Values estimated by a neural network for real and hypothetical materials (not first-principles results).

1. Nb4C2AsTe (P-6m2): ML-r2SCAN meta-GGA plasma frequency 4.35 eV
2. PrMn3Au2 (P6/mmm): ML-r2SCAN meta-GGA shear modulus 40.4 GPa
3. Er₄AgO₃ (No. 65), neutral Ag vacancy, at the Ag-rich extreme: ML-r2SCAN meta-GGA formation energy 1.25 eV
4. aluminum nitride (0001̄)–YGe interface: ML-r2SCAN with HSE06 band edges (remark: this method failed a lab check) electron barrier 2.57 eV